Output of a DFT surrogate (not simulated directly).

CsAu2Bi2 [P21/m] / ML-r2SCAN+rVV10 / ρ·λ: 27.6 ×10⁻¹⁶ Ω m²
YMgGa4 [P-6m2] / ML-r²SCAN / ρ·λ: 18.7 ×10⁻¹⁶ Ω m²
Cu12Sb4S13 [I-43m] / ML-r²SCAN / ρ·λ: 46.8 ×10⁻¹⁶ Ω m²
Sc6TaZn9Sn3Pt8 [P4mm] / ML-r²SCAN / ρ·λ: 21.0 ×10⁻¹⁶ Ω m²
MgMn4S8 [R-3m] / ML-r2SCAN+rVV10 / ρ·λ: 40.4 ×10⁻¹⁶ Ω m²
La2NiIr3Sb4 [P-4m2] / ML-r²SCAN / ρ·λ: 17.6 ×10⁻¹⁶ Ω m²
Sc2Pd4TiPt [P-3m1] / ML-r²SCAN / ρ·λ: 14.7 ×10⁻¹⁶ Ω m²
Cr2Co3Ir3 [Amm2] / ML-r²SCAN / ρ·λ: 11.9 ×10⁻¹⁶ Ω m²
Zr2NiRh [Amm2] / ML-r²SCAN / ρ·λ: 12.1 ×10⁻¹⁶ Ω m²
Ba2Sr2AlCdAu [Amm2] / ML-r2SCAN+rVV10 / ρ·λ: 34.1 ×10⁻¹⁶ Ω m²
Mg3Ge8Co [R-3m] / ML-r²SCAN / ρ·λ: 22.7 ×10⁻¹⁶ Ω m²
Sc10In12Te9Rh3 [P-6] / ML-r²SCAN / ρ·λ: 51.0 ×10⁻¹⁶ Ω m²